Estimates, from a fitted model

Columns: ML-estimated longitudinal sound velocity [km/s]; ML-estimated formation enthalpy [eV per atom]; ML-estimated Debye temperature Θ_D [K]
Sn$_{0.2}$Cd$_{0.8}$, 2.70, 0.00, 133
MnCoLu, 4.02, -0.23, 268
Ru$_{0.1}$Os$_{0.9}$, 5.9, -0.04, 474
PdBiSc, 4.09, -0.9, 252
InHg$_2$CaAs$_3$, 3.32, -0.38, 184
Ga$_2$Mn$_3$Ge$_3$, 4.60, -0.17, 345
F$_2$, 2.49, -0.22, 157
Ga$_{0.02}$Cu$_2$Se$_3$Ge$_{0.98}$, 3.69, -0.30, 245
Cu$_2$Ga$_{0.12}$Ge$_{0.88}$Se$_3$, 3.59, -0.32, 241
MnSSb, 4.14, -0.56, 269
CMo, 8.7, -0.19, 756
Bi$_2$Zn$_3$, 2.87, -0.02, 158
NdSHf, 4.18, -1.5, 243
YSbTl, 3.31, -0.72, 182
MgTiPd2Sb2, 4.58, -0.72, 278
Al$_{0.05}$V$_2$Cr$_{0.95}$S$_4$, 6.1, -1.1, 414
CeS$_{0.5}$O$_{1.5}$, 5.5, -3.3, 379
TaAlBa$_2$O$_6$, 6.4, -3.4, 482